Estimates, from a fitted model

# ML-estimated Young's modulus [gigapascals]; ML-estimated bulk modulus B [GPa]
Ta2AlB: 320, 220
AlMn2Si2: 230, 130
DyOs2 (P6_3/mmc): 210, 220
Be3Cu9P7Sm2: 140, 110
InPd3: 140, 160
Ti0.0083Nb0.8237B2: 530, 280
C0.33Mn0.4275Ni0.0225Sn0.22: 160, 120
Ti5.108Ge1.765Pd0.4Al0.727: 190, 130
titanium diphosphide: 240, 150
CrCoRh: 290, 210
FeGeRh: 160, 170
Zn3F: 80, 74
Fe0.9Mn0.1: 200, 140
Ge3In4 (R3m): 59, 52
Mn0.51SiPd1.49: 140, 160
As3B20: 390, 160
Mn3SSe7: 58, 43
Fe2.9Ge1.1N0.86: 220, 190
GdIO: 57, 38
Er0.667Yb0.4669Fe0.2001Lu0.667Si2O7: 180, 160
MnV8: 140, 170
Pb2.14Sn0.86O4: 71, 52
GeNb (Fm-3m): 230, 170
C2Co3Ge: 250, 210
Mo0.94Ta0.06C: 523, 340
TiZrC0.8La0.2N (Fm-3m): 350, 200
MnSiZr: 230, 140
Rh2YZn12: 150, 110
CdGaAuS3: 52, 54
W3N2: 450, 400
LiMn2P2: 100, 60
C3Co4: 250, 250